This document contains no calculations or measurements, only machine-learned estimates of what each named method would give. Some random noise has been added.

The ML-estimated HSE06 data give the defect-pair binding energy for a single Cr interstitial and Na at a site normally held by Si on neighbouring sites in SiGe (remark: all defects neutral) as 2.3 eV.
The ML-estimated HSE06 total complex binding energy (summed formation energies of the neutral constituents minus that of the neutral cluster) for the dopant-decorated vacancy SnSb2V in silicon is about 4.0 eV.
Our ML-estimated HSE06 estimate of the sequential binding energy (energy with which the preformed neutral cluster holds one further neutral interstitial) for germanium containing the Cr_i defect attached to a vacancy decorated with two In on adjacent substitutional sites is about 1.7 eV.
Evaluating the pair binding energy (neutral charge states, negative if unbound) for the nearest-neighbour pair of P occupying one Ge site and an interstitial Mn atom in SiGe, ordered as zinc blende (the real alloy is random) with ML-estimated HSE06 gives 0.3 eV.
